Machine-learned estimates follow: all values approximate what the named method would give, and none is a calculation or measurement. Some random noise has been added.

Question: For germanium with an extra Pt atom between lattice sites sitting right next to a substitutional Ag atom, what is the neutral-pair binding energy in ML-estimated HSE06? Answer: 1.43 eV.
In the ML-estimated HSE06 description of the 1NN complex of an extra Ni atom between lattice sites with P at a site normally held by Si in silicon, the binding energy (energy released when two neutral defects form a neutral pair) is 0.74 eV.
The table lists the ML-estimated HSE06 interstitial trapping energy (energy before capture minus energy after, neutral charge states throughout) for the Si2V cluster in germanium after capturing one Na atom in an interstitial position as 1.39 eV.
Note that the ML-estimated HSE06 pair binding energy for the Br_Si substitutional defect and Sb on the Si sublattice side by side in SiGe (F-43m) (remark: all defects neutral) is 0.40 eV.
For the nearest-neighbour pair of interstitial Mn and the Hf interstitial in Si, we find the ML-estimated HSE06 neutral-pair binding energy to be about 1.0 eV.
If ML-estimated HSE06 is used for an interstitial C atom trapped by a dopant-vacancy complex of composition Ga3V in germanium, the resulting trap binding energy (last interstitial only, all species neutral, positive if trapped) is 5.4 eV.
We report the ML-estimated HSE06 neutral-state binding energy for one C atom in place of a host Ge atom as a nearest neighbour of H on a host lattice site in germanium as 0.3 eV.
In ML-estimated HSE06, the incremental interstitial binding energy associated with the Sb4V cluster in germanium after capturing the O_i defect (remark: all defects neutral) is 1.0 eV.
With ML-estimated HSE06, the pair binding strength (energy by which the neutral pair lies below its separate neutral constituents) for an interstitial C atom paired with Co at a site normally held by Ge at nearest-neighbour distance in SiGe, ordered as zinc blende (the real alloy is random) is 1.80 eV.
The ML-estimated HSE06 result for the capture energy (drop in energy on adding one neutral interstitial to the neutral cluster) of a single Hf interstitial trapped by the vacancy-centred As2V cluster in Si is 3.11 eV.
Here the binding energy (cost of moving the two defects far apart, all species neutral) for the C interstitial and an extra vanadium atom between lattice sites in adjacent positions in the germanium lattice is given by ML-estimated HSE06 as 2.3 eV.
ML-estimated HSE06 | the 1NN complex of Sr substituting for Si with one O atom in an interstitial position in Si | pair binding energy (energy of the isolated neutral defects minus that of the neutral pair) | 2.0 eV
The pair dissociation energy (energy needed to split the neutral pair into isolated neutral defects) obtained with ML-estimated HSE06 for interstitial Ni adjacent to P on the Si sublattice in SiGe, ordered as zinc blende (the real alloy is random) is 0.3 eV.
Q: What is the ML-estimated HSE06 complex binding energy (sum of the two neutral formation energies minus that of the neutral pair) for the Ru_i defect next to the C-on-Si substitution in SiGe? A: about 0.3 eV.
At the ML-estimated HSE06 level, the pair binding strength (energy by which the neutral pair lies below its separate neutral constituents) for SiGe (F-43m) with a single N interstitial sitting right next to P at a site normally held by Si is about 0.4 eV.
Within the ML-estimated HSE06 approximation, the binding energy (separated minus paired, all defects neutral) for a single S atom replacing Si and Sc on the Si sublattice side by side in Si takes the value 2.7 eV.
